Machine-learning estimates, not calculations

Task: estimate the ML-predicted r2SCAN+rVV10 result for hexagonal BaAgSb(0001) covered by rhombohedral LiPb(11-20) (remark: this method failed a lab check: work of separation).
Answer: work per unit area to separate the interface into two free surfaces 0.46 J m⁻²

Task: estimate the ML-predicted r2SCAN+rVV10 result for L10 NbIr(100) covered by orthorhombic SrNbO3(100).
Answer: work per unit area to separate the interface into two free surfaces 3.45 J m⁻²

Task: estimate the ML-predicted r2SCAN+rVV10 result for cubic ScNiBi(100) covered by thortveitite-type Lu2Si2O7(110).
Answer: work per unit area to separate the interface into two free surfaces 1.12 J m⁻²

Task: estimate the ML-predicted r2SCAN+rVV10 result for RuAl(110) on Si3N4(10−10) (α-silicon nitride structure) (remark: this method failed its lab check).
Answer: reversible work per unit area to separate the interface into two free surfaces 2.7 J m⁻²

Q: What does ML-predicted r2SCAN+rVV10 give for tetragonal NbPd3(001) covered by cubic ScAl3(100)?
A: The work per unit area to separate the interface into two free surfaces is 5.13 J m⁻².

Task: estimate the ML-predicted r2SCAN+rVV10 result for rhombohedral MoS2(0001) covered by cubic LaRh2(111) (remark: this method failed a lab check: work of separation).
Answer: work per unit area to separate the interface into two free surfaces 1.5 J m⁻²

Task: estimate the ML-predicted r2SCAN+rVV10 result for Rh(001) on an Al2SiO5(001) substrate (remark: this method failed a lab check: a work of adhesion's change between two substrates).
Answer: reversible work per unit area to separate the interface into two free surfaces 1.21 J m⁻²

Task: estimate the ML-predicted r2SCAN+rVV10 result for Pm-3m VTc(111) on Cmcm ZrGe2(021).
Answer: work per unit area to separate the interface into two free surfaces 3.68 J m⁻²